Machine-learning estimates, not calculations

{"compound": "hafnon (HfSiO4)", "system": "substitutional iodine on the oxygen sublattice paired with a C_i interstitial", "method": "estimated HSE06", "binding energy for E_F pinned at the valence band's top [eV]": -2.22}